Machine-learning estimates (not simulated directly):

* SnS3O8 (No. 2): ML-r2SCAN m_h* 5.0 m_e
* C7H9N2NaO6 (P-1): ML-r²SCAN+rVV10 m_h* 8.2 m_e
* palladium sulfide PdS2 (No. 5): ML-r²SCAN+rVV10 m_h* 0.82 m_e
* C6H2K2Hf2O4 (No. 62): ML-r²SCAN+rVV10 m_h* 2.16 m_e
* TlBaTiTaO6 (No. 160): ML-r2SCAN m_h* 1.08 m_e
* Ta2CrCoNi4O12 (No. 14): ML-r²SCAN+U m_h* 7.1 m_e
* Pb(SeH)Cl (No. 62): ML-r²SCAN, averaged at 300 K, over all directions mean hole effective mass m_h* 0.94 m_e
* MnCo2(AsS4)2 (No. 2): ML-r²SCAN+U m_h* 2.61 m_e
* SrZr2N2S2 (No. 38): ML-r2SCAN m_h* 0.76 m_e
* C6H18SrN2O7 (No. 15): ML-r²SCAN+rVV10 m_h* 9.1 m_e
* manganese thallium lead chloride Mn3Tl4PbCl12 (No. 65): ML-r²SCAN+rVV10 m_h* 2.32 m_e
* strontium calcium niobium oxide Sr3CaNb2O9 (No. 164): ML-r2SCAN m_h* 2.27 m_e
* lutetium gallium oxide LuGa3O6 (No. 166): ML-r2SCAN m_h* 2.62 m_e
* KTlB2Br8 (No. 2): ML-r²SCAN+rVV10 m_h* 3.4 m_e
* potassium gallium selenide KGaSe2 (No. 7): ML-r²SCAN+rVV10 m_h* 1.12 m_e
* rubidium nickel thorium selenide RbNiThSe3 (No. 63): ML-r²SCAN+rVV10 m_h* 3.7 m_e
* Ag2Mg2SO6 (No. 12): ML-r2SCAN m_h* 1.47 m_e
* potassium beryllium indium fluoride KBe2InF8 (No. 155): ML-r2SCAN m_h* 22.2 m_e
* CrFeAg4SbAsO8 (P-1): ML-r²SCAN+U m_h* 6.1 m_e
* barium tin oxide BaSn3O4 (No. 190): ML-r²SCAN+rVV10, averaged at 300 K mean hole effective mass m_h* 1.16 m_e
* KSmHP3O10 (P-1): ML-r2SCAN m_h* 13.9 m_e
* Ba3TaCoSb3O13 (C2/m): ML-r2SCAN m_h* 2.36 m_e
* Y2PoSe2 (Immm): ML-r²SCAN+rVV10 m_h* 0.45 m_e
* francium calcium plutonium oxide Fr2CaPuO6 (No. 225): ML-r2SCAN m_h* 6.9 m_e
* MnAs3O9 (P-1): ML-r2SCAN m_h* 15.1 m_e
* NaZnPSe4 (No. 82): ML-r²SCAN+rVV10 m_h* 1.23 m_e
* BaNp(IrO4)2 (No. 15): ML-r2SCAN m_h* 3.9 m_e
* Cu2MgSnSe2S2 (No. 5): ML-HSE06 with spin-orbit coupling where it matters, averaged at 300 K, over all directions direction-averaged hole mass from HSE06 0.88 m_e
* RaAs2O6 (No. 162): ML-r2SCAN m_h* 3.09 m_e
* gadolinium hafnium tantalum oxide GdHfTaO6 (No. 33): ML-r2SCAN m_h* 4.9 m_e
* GaB7P7H32N (No. 6): ML-r²SCAN+rVV10 m_h* 4.4 m_e
* rubidium barium bromide Rb2BaBr4 (No. 122): ML-r²SCAN+rVV10 m_h* 4.3 m_e